Estimated by a model fitted to DFT

{"compound": "P-3m1 TiSe2(0001) grown on P4/mbm Mo3B2(110)", "method": "ML-estimated r²SCAN+rVV10", "ideal work of separation (W_sep) [J/m²]": 2.27}
{"compound": "Al(001) on Al-ended V2AlC(0001) (211 MAX structure)", "method": "ML-estimated r²SCAN+rVV10", "remark": "this method has passed no lab check, and failed one on pairs that react", "separation work [J/m²]": 2.34}
{"compound": "R-3c LaCuO3(11-20) grown on Ia-3 Dy2O3(110)", "method": "ML-estimated r²SCAN+rVV10", "remark": "this method failed a lab check: work of separation", "ideal work of separation (W_sep) [J/m²]": 2.1}
{"compound": "Im-3m Ra(110) grown on Pmc21 AlGaN2(100) [wurtzite (11-20)]", "method": "ML-estimated r²SCAN+rVV10", "remark": "this method failed a lab check: work of separation", "ideal work of separation (W_sep) [J/m²]": 1.34}
{"compound": "P4/mmm TiAl(110) grown on R-3m PtCoO2(0001)", "method": "ML-estimated r²SCAN+rVV10", "ideal work of separation (W_sep) [J/m²]": 6.59}
{"compound": "F-43m BN(110) grown on C2/c LaNbO4(010)", "method": "ML-estimated r²SCAN+rVV10", "ideal work of separation (W_sep) [J/m²]": 1.58}
{"compound": "P-6m2 ZrTe(11-20) grown on P-6m2 WN(0001)", "method": "ML-estimated r²SCAN+rVV10", "ideal work of separation (W_sep) [J/m²]": 3.33}
{"compound": "Pm-3m TiTc(110) grown on Fm-3m CaO(100)", "method": "ML-estimated r²SCAN+rVV10", "remark": "this method failed a lab check: work of separation", "ideal work of separation (W_sep) [J/m²]": 0.96}
{"compound": "Im-3m K(110) on Fd-3m LuRh2(100)", "method": "ML-estimated r²SCAN+rVV10", "ideal work of separation (W_sep) [J/m²]": 1.27}
{"compound": "Imm2 Cu2SnTe3(121) grown on Pm-3n Cr3Si(110)", "method": "ML-estimated r²SCAN+rVV10", "ideal work of separation (W_sep) [J/m²]": 3.48}
{"compound": "Pm-3n Nb3Sn(111) on Fm-3m PtIn2(111)", "method": "ML-estimated r²SCAN+rVV10", "ideal work of separation (W_sep) [J/m²]": 2.9}
{"compound": "I4/mmm Pt2Si(101) grown on Fm-3m Au(111)", "method": "ML-estimated r²SCAN+rVV10", "ideal work of separation (W_sep) [J/m²]": 2.33}
{"compound": "Cmcm Hf3AlN(001) grown on Pnnm PtO2(010)", "method": "ML-estimated r²SCAN+rVV10", "remark": "this method failed a lab check: work of separation", "ideal work of separation (W_sep) [J/m²]": 6.6}
{"compound": "I-4 ZnIn2Te4(001) on I-42d MgSiAs2(101)", "method": "ML-estimated r²SCAN+rVV10", "ideal work of separation (W_sep) [J/m²]": 1.04}
{"compound": "F-43m InP(111)A grown on I222 Ag2BaSnSe4(010)", "method": "ML-estimated r²SCAN+rVV10", "ideal work of separation (W_sep) [J/m²]": 1.02}
{"compound": "I-42d MgSiAs2(101) grown on F-43m CdS(110)", "method": "ML-estimated r²SCAN+rVV10", "ideal work of separation (W_sep) [J/m²]": 0.93}
{"compound": "Ccce AuSn4(010) grown on P21/m Ta2Se3(10-1)", "method": "ML-estimated r²SCAN+rVV10", "ideal work of separation (W_sep) [J/m²]": 0.45}
{"compound": "Fm-3m Ac(110) grown on C2/m Ti8Se3(001)", "method": "ML-estimated r²SCAN+rVV10", "ideal work of separation (W_sep) [J/m²]": 1.92}
{"compound": "P-6m2 MoC(10-11) grown on Fm-3m CaF2(111)", "method": "ML-estimated r²SCAN+rVV10", "remark": "this method failed a lab check: work of separation", "ideal work of separation (W_sep) [J/m²]": 0.68}
{"compound": "P63/mmc Ta4AlC3(0001) grown on Fm-3m Co2FeAl(111)", "method": "ML-estimated r²SCAN+rVV10", "ideal work of separation (W_sep) [J/m²]": 4.79}
{"compound": "P-3m1 HfTe2(0001) on Fm-3m CdO(100)", "method": "ML-estimated r²SCAN+rVV10", "remark": "this method failed a lab check: work of separation", "ideal work of separation (W_sep) [J/m²]": 0.51}
{"compound": "Fd-3m LaRu2(111) grown on I-42d CuGaS2(103)", "method": "ML-estimated r²SCAN+rVV10", "remark": "this method failed a lab check: work of separation", "ideal work of separation (W_sep) [J/m²]": 2.36}
{"compound": "Fm-3m La(100) grown on Im-3m K(110)", "method": "ML-estimated r²SCAN+rVV10", "ideal work of separation (W_sep) [J/m²]": 0.5}
{"compound": "Al(111) on NiGe(011) (MnP structure)", "method": "ML-estimated r²SCAN+rVV10", "remark": "this method has passed no lab check, and failed one on pairs that react", "separation work [J/m²]": 1.96}
{"compound": "P63/mcm Zr5Si3(10-10) grown on R-3c InF3(01-12)", "method": "ML-estimated r²SCAN+rVV10", "remark": "this method failed a lab check: work of separation", "ideal work of separation (W_sep) [J/m²]": 3.6}
{"compound": "P-3m1 PtTe2(0001) on Pbam Y4C5(010)", "method": "ML-estimated r²SCAN+rVV10", "ideal work of separation (W_sep) [J/m²]": 1.58}
{"compound": "P42/mnm Ti2N(110) grown on P6/mmm NbAu2(10-10)", "method": "ML-estimated r²SCAN+rVV10", "ideal work of separation (W_sep) [J/m²]": 4.23}
{"compound": "Fm-3m HfN(100) grown on Im-3m Ra(110)", "method": "ML-estimated r²SCAN+rVV10", "ideal work of separation (W_sep) [J/m²]": 0.68}
{"compound": "Fm-3m K2O(111) grown on R-3m KTbS2(0001)", "method": "ML-estimated r²SCAN+rVV10", "ideal work of separation (W_sep) [J/m²]": 0.7}
{"compound": "Fm-3m NbN(100) on Pm-3m SmRh(100)", "method": "ML-estimated r²SCAN+rVV10", "ideal work of separation (W_sep) [J/m²]": 2.88}
{"compound": "Pbcn W2C(101) grown on I4/m CsAgO(110)", "method": "ML-estimated r²SCAN+rVV10", "remark": "this method failed a lab check: work of separation", "ideal work of separation (W_sep) [J/m²]": 0.89}
{"compound": "Pm-3m HoMg(100) grown on P63/mmc Ti3AlC2(0001)", "method": "ML-estimated r²SCAN+rVV10", "ideal work of separation (W_sep) [J/m²]": 2.9}